Estimated by a model fitted to DFT

| Crystal | Theory | Remark | Work of separation [J/m²] |
|---|---|---|---|
| film of MgGeO3(110) on CoAsS(010) | ML-estimated r2SCAN+rVV10 | - | 0.42 |
| P63/mmc NiAs(10-11) on P63mc CdS(10-10) | ML-estimated r2SCAN+rVV10 | this method failed a lab check: work of separation | 1.04 |
| film of PtSi(100) on Cu2MgSiS4(010) | ML-estimated r2SCAN+rVV10 | this method failed a lab check: work of separation | 1.09 |
| film of Ta2GaC(0001) on Y2C(0001) | ML-estimated r2SCAN+rVV10 | - | 3.17 |